| Formula | Method | Remark | Formation energy [eV/atom] |
|---|---|---|---|
| amorphous Si64B36 oxynitride with 38% N | ML-r2SCAN+rVV10 | a learned potential made the glass | -2.04 |
| Y0.93Ti0.07O1.535 glass | ML-r2SCAN+rVV10 | a learned potential made the glass | -3.77 |
| TeO2-GeO2-Nb2O5-Al2O3 glass (23.8 mol% GeO2, 6.5 mol% Nb2O5 and 1.6 mol% Al2O3, balance TeO2) | ML-r2SCAN+rVV10 | a learned potential made the glass | -1.51 |
| amorphous Sn48In19Au19Al14 oxide | ML-r2SCAN+rVV10 | a learned potential made the glass | -1.87 |
| amorphous Si35H37N28 at 1.981 g/cm³ | ML-r2SCAN+rVV10 | a learned potential made the glass | -0.51 |
| Si0.81Ge0.12B0.07OxNy glass (N/(N+O) = 0.22) | ML-r2SCAN+rVV10 | a learned potential made the glass | -2.31 |
| amorphous Mo89Zr11 | ML-DFT-r2SCAN | a learned potential made the glass | 0.29 |
| Sr0.42Si0.34Ge0.24OxNy glass (N/(N+O) = 0.41) | ML-r2SCAN+rVV10 | a learned potential made the glass | -2.09 |
| Al2O3-B2O3-SiO2 glass (36.1 mol% SiO2 and 18.9 mol% B2O3, balance Al2O3) | ML-r2SCAN+rVV10 | a learned potential made the glass | -2.97 |
| Al0.78Lu0.22OxNy glass (N/(N+O) = 0.2) | ML-r2SCAN+rVV10 | a learned potential made the glass | -2.92 |
| Si0.42B0.58 glass (2.179 g/cc) | ML-r2SCAN+rVV10 | a learned potential made the glass | 0.32 |
| SiO2-CaO-MgO glass (33 mol% CaO and 4 mol% MgO, balance SiO2) | ML-r2SCAN+rVV10 | a learned potential made the glass | -3.13 |